Approximate values: calculated results with some random noise added.

We consider B_Ge or B_Si at the Si₀.₅Ge₀.₅/Si(110) interface (1.19 × 10¹⁴ atoms per square centimeter) (remark: the alloy is an ordered stand-in), for which the approximate r2SCAN energy at the Ge site in the second atomic layer of Si₀.₅Ge₀.₅ relative to the main interface site is about 0.02 eV.
In the approximate HSE06 description of a defect pair of a substitutional In atom and the Fe interstitial in diamond cubic elemental silicon, the binding energy Eb (energy cost of separating the pair) for (In(Si)-Feᵢ)⁰ formed from In(Si)⁻ + Feᵢ⁺ is about 0.09 eV.
Our approximate r2SCAN+rVV10 with HSE06 band edges estimate of the CBM of LaOBr relative to arsenene for LaOBr on arsenene is about 1.15 eV.
In the case of Zr on Hf's site in HfO2 (Pca21), the acceptor level (0/-) above Ev from approximate PBE0 is about 6.35 eV.
The upper bound to the energy barrier for migration in three dimensions obtained with approximate r2SCAN for Moᵢ migration in tungsten(IV) selenide (P6₃/mmc, bulk 2H, q=+2, unpaired electrons: 4) (remark: r2SCAN's barrier changed by -0.13 eV from the smaller supercell to the larger, so it may not be converged in the cell's size) is about 3.48 eV.
The approximate r2SCAN+rVV10 with HSE06 band edges CBM of Cd₂GeAs₄ relative to Er₂O₂Se for Cd₂GeAs₄(001) grown on Er₂O₂Se(01-11) (remark: 4f levels left out) is about -1.2 eV.
Note on ZnSe(110) grown on MoSe₂(0001): CBM of ZnSe relative to MoSe₂ with approximate r2SCAN+rVV10 with HSE06 band edges is about -0.16 eV.
